These calculated values have been blurred a little, so none is exact

approximate HSE06 predicts that the nearest-neighbour configuration of a vacancy left by a missing O atom and an empty O lattice site in theta-Al2O3 has a complex binding energy for total charge 0 of 0.36 eV.

approximate HSE06 gives the Cl-on-O substitution directly beside one C atom in place of a host O atom in β-Ga2O3 a complex binding energy, C_O(-2) + Cl_O(+1) → C_O–Cl_O(-1) of 1.49 eV.